Surrogate-model predictions

Calculations on ScSe(100) with a ThGe(100) overlayer with ML-estimated r2SCAN+rVV10 yield a work of separation per unit area of 0.93 J/m².
Calculations on C2/m Ni3Sn4(20-1) on I4/mmm MoSi2(101) with ML-estimated r2SCAN+rVV10 yield a work of separation per unit area of 2.49 J/m².